# Surrogate-model predictions for possibly hypothetical materials (not first-principles results)

1. NiCdBi in F-43m: ML-r2SCAN+rVV10 predicted band gap 0.00 eV
2. KLi₃Cu₂As₂ in Pm: ML-DFT (r2SCAN) hole mass 0.52 m_e
3. In0.3125Ga0.6875As0.4375P0.5625/AlP on GaAs(001): ML-HSE06 + SOC (remark: this method failed a lab check) electron barrier from the first layer into the second -0.34 eV
4. ErB₃O₆ in C2/c, at 300 K: ML-DFT (r2SCAN) isotopically pure lattice thermal conductivity 5.3 W/(m K)
5. SbPuO₅ in C2: ML-DFT (r2SCAN) mean electron effective mass 5.1 electron masses
6. interface of β-(Al₀.₆₂₅Ga₀.₃₇₅)₂O₃ with β-(Al₀.₃₇₅Ga₀.₆₂₅)₂O₃ on a (010) β-Al₁.₂₅Ga₀.₇₅O₃ substrate: an ML model of a dielectric-dependent hybrid + SOC (remark: this method failed a lab check) hole barrier from the first layer into the second -0.09 eV
7. interface of GaAs with In₀.₁₂₅Ga₀.₈₇₅As₀.₂₅P₀.₇₅ on a (001) In₀.₅Al₀.₅As substrate: ML-HSE06 + SOC (remark: this method failed a lab check) hole barrier from the first layer into the second 0.18 eV
8. amorphous Zr48Hf41Mg11 oxide: ML-r2SCAN+rVV10 (remark: a learned potential made the glass) Young's modulus 142 GPa
9. C₂H₁₀Ce₂F₁₀Sn₂ in C2/c, neutral H vacancy, H-rich: ML-r2SCAN+rVV10 formation energy 0.62 eV
10. TiN(100) (Fm-3m) grown on BaAg₂(011) (Imma): ML-r2SCAN+rVV10 (remark: this method failed a lab check) work of separation 0.80 J/m²
11. Cu₂MnPaO₆ in P1: ML-r2SCAN+U, with HSE06's ε∞ static dielectric constant 17.4
12. Sr3Al2S6 in C2/c: ML-DFT (r2SCAN) mean electron effective mass 1.09 electron masses
13. S₂₄H₂₇CrO₆ in P1: ML-r2SCAN+rVV10 hole mass 15.5 m_e
14. NbVPd₁₄ in F-43m, Pd/V site exchange, charge: 0: ML-DFT (r2SCAN) energy to exchange two nearby atoms 0.24 eV
15. Fe₄N(111) (Pm-3m) grown on TaIr₃(111) (Pm-3m): ML-r2SCAN+rVV10 (remark: this method failed a lab check) work of separation 5.58 J/m²
16. Sr₄Al₃Ge in Pmm2: ML-DFT (r2SCAN) plasma frequency 2.25 eV
17. amorphous Si₃₀.₃P₂Ge₁.₇O₅₉.₃N₆.₆: ML-r2SCAN+rVV10 (remark: a learned potential made the glass) formation energy -2.64 eV/atom
18. Hf₄Zr₅Sc₆Co₁₅ in Pmmm: ML-DFT (r2SCAN) bulk modulus 128 GPa
19. Ge/In0.3125Al0.1875Ga0.5As on InP(001): ML-HSE06 + SOC (remark: this method failed a lab check) hole barrier from the first layer into the second 0.70 eV
20. Ga₃RuAs₈ in P2/m: ML-DFT (r2SCAN) bulk modulus 86 GPa
21. a-SiO₂/a-HfO₂ interface with Mg–Be oxide interlayer (cation ratio 75:25): ML-DFT (r2SCAN) (remark: a learned potential made the glass; this method failed a lab check; the HfO2 is largely crystalline) threshold shift -0.259 V
22. La6Au5In in Immm: ML-DFT (r2SCAN) shear modulus 18.2 GPa
23. interface between V₃Ir and 3C-SiC(001): ML-r2SCAN with HSE06 band edges (remark: this method failed a lab check) electron barrier 0.46 eV
24. interface between BeCu and Ge(110): ML-r2SCAN with HSE06 band edges (remark: this method failed a lab check) electron barrier 0.51 eV